Predictions of a model fitted to DFT for real and hypothetical materials

monolayer α-In2Se3 (octahedral indium down) on a cadmium (0001) electrode by ML-r2SCAN+rVV10 → unrelaxed work of adhesion 0.55 J/m^2
monolayer zirconium diselenide on a titanium nitride (110) electrode by ML-r2SCAN+rVV10 → unrelaxed work of adhesion 1.49 J/m^2
monolayer α-In2Se3 (tetrahedral indium down) on a gallium (010) electrode by ML-r2SCAN+rVV10 → unrelaxed work of adhesion 0.47 J/m^2
monolayer Bi2Te3 on CoSi2(110) by ML-r2SCAN+rVV10 → unrelaxed work of adhesion 1.11 J/m^2
monolayer GeSe on Bi(0001) by ML-r2SCAN+rVV10 → unrelaxed work of adhesion 0.40 J/m^2
monolayer BiOBr on Hf(0001) by ML-r2SCAN+rVV10 → unrelaxed work of adhesion 1.02 J/m^2
monolayer tungsten diselenide on a titanium (11-20) electrode by ML-r2SCAN+rVV10 → unrelaxed work of adhesion 1.73 J/m^2
monolayer molybdenum diselenide on a 1T-TaS2 electrode by ML-r2SCAN+rVV10 → unrelaxed work of adhesion 0.34 J/m^2
monolayer zirconium diselenide on an osmium (0001) electrode by ML-r2SCAN+rVV10 → unrelaxed work of adhesion 1.47 J/m^2
monolayer zirconium triselenide on a rhodium (111) electrode by ML-r2SCAN+rVV10 → unrelaxed work of adhesion 2.16 J/m^2
monolayer bismuth oxychloride on a cadmium (0001) electrode by ML-r2SCAN+rVV10 → unrelaxed work of adhesion 0.31 J/m^2
monolayer molybdenum diselenide on a Nb2CS2 electrode by ML-r2SCAN+rVV10 → unrelaxed work of adhesion 0.37 J/m^2